# Predictions of a model fitted to DFT for materials that may not exist (not simulated directly)

Calculations on ZrMnS4 [C2/m] with ML-r²SCAN+rVV10 yield a bulk over shear modulus of 1.59.
Calculations on TiAsTe [Immm] with ML-DFT (r2SCAN) yield a bulk over shear modulus of 1.37.
Calculations on MnPd3Al2 [Cmmm] with ML-DFT (r2SCAN) yield a bulk over shear modulus of 3.06.
Calculations on La2MgPd6Pt [I212121] with ML-DFT (r2SCAN) yield a bulk over shear modulus of 3.43.
Calculations on Cu₂CdSiS₄ [I4̄2m] with ML-DFT (r2SCAN) yield a bulk over shear modulus of 2.62.
Calculations on Ba₃As₁₄ (barium arsenide) [R3̄m] with ML-DFT (r2SCAN) yield a bulk over shear modulus of 1.87.
With ML-DFT (r2SCAN), we obtain for La15Hf2Ta3Mn40 [P1] a bulk over shear modulus of 1.44.
Calculations on CaNd12BiC4N3 [C2/m] with ML-r²SCAN+rVV10 yield a bulk over shear modulus of 1.85.